La2Pd6As (space group Fm-3m), (210) surface by ML-PBEsol -> E_vac − EF 3.68 eV
Si0.96875Sn0.03125/In0.4375Al0.125Ga0.4375P on Si0.4375Ge0.5625(001) by ML-HSE06 with spin–orbit coupling (remark: this method failed a lab check) -> valence band step from the second layer to the first layer 0.30 eV